Machine-learned estimates follow: all values approximate what the named method would give, and none is a calculation or measurement. Some random noise has been added.

For a system consisting of B-ended Mo2B(001) (CuAl2 structure) coated with In(101), with 12.0 atoms/nm² of C at the boundary (remark: not checked against measurements), the ML-estimated r2SCAN impurity-modified work of separation is 0.8 J/m2.
The ML-estimated r2SCAN data give the relaxed separation work for an overlayer of Ir(001) on rhombohedral perovskite-type LaAlO3(11-20) with 4.9 atoms of O per square nanometre at the buried interface (remark: not checked against measurements) as 1.5 J/m².
For an extra Zr atom between lattice sites sitting between the Yb3Ge5 (AlB2 type with ordered vacancies) film and the SiGe(001) surface (remark: an idealized interface), the interface segregation energy (referenced to the dopant inside the semiconductor, negative if the best interface site attracts it) expected from ML-estimated r2SCAN is -1.7 eV.
The ML-estimated HSE06 data give the defect binding energy (pair and separate parts all uncharged, positive means bound) for the 1NN complex of a single Sr atom replacing Ge with an extra Mo atom between lattice sites in germanium as 2.1 eV.
Estimated interstitial-to-cluster binding energy for Ge (Fd-3m) containing the Ag_i defect attached to the vacancy-dopant cluster As4V (remark: all defects neutral) (ML-estimated HSE06): 3.0 eV.
Applied to SiGe, ordered as zinc blende (the real alloy is random) with one Co atom in an interstitial position sitting right next to Ga substituting for Si, ML-estimated HSE06 gives the pair binding energy (energy of the isolated neutral defects minus that of the neutral pair) as 1.2 eV.
Applied to a defect pair in anatase TiO2 with Na substituting for Ti next to a single Ni atom replacing Ti (remark: all defects neutral), ML-estimated HSE06 gives the pairwise binding energy as 0.25 eV.
[ML-estimated HSE06] The binding energy (energy released when two neutral defects form a neutral pair) for Pt at an interstitial site and one Bi atom in place of a host O atom side by side in HfSiO4 (I41/amd) is about 5.91 eV.
Within the ML-estimated HSE06 approximation, the neutral-pair binding energy (positive when the pair is more stable than its separate neutral parts) for Fe on the Ga sublattice with Sc at a site normally held by Ga as its nearest neighbour in GaAs takes the value 0.6 eV.
Modelling the W_i defect in the first coordination shell of Be on the Ge sublattice in SiGe (F-43m) (remark: all defects neutral) with ML-estimated HSE06, one finds that the defect-defect binding energy is 1.4 eV.
In ML-estimated r2SCAN+rVV10, the work of separation (relaxed separated slabs minus the joined interface, per unit area, with the impurity on its preferred side) associated with W-ended W2B(001) (CuAl2 structure) coated with Bi(0001), with 6.5e14 N atoms per square centimetre at the boundary (remark: this method has passed no lab check, and failed one on pairs that react) is 1.0 J/m².
For the work of separation after relaxation of the Ag(001)-on-fluorite-type CoSi2(111) interface carrying O impurities at 2.0e14 cm⁻² (remark: not checked against measurements), ML-estimated r2SCAN yields about 1.3 J/m².
We consider Re(0001)/rutile-type TiO2(101) with H impurities at 7.0e14 cm⁻² between film and substrate (remark: not checked against measurements), for which the ML-estimated r2SCAN work of separation (relaxed separated slabs minus the joined interface, per unit area, with the impurity on its preferred side) is 0.9 J/m2.
For the nearest-neighbour pair of an interstitial Zn atom and an interstitial H atom in Si2N2O, the neutral binding energy (referenced to the two isolated neutral defects, positive if pairing is favoured) at the ML-estimated HSE06 level of theory is 2.1 eV.
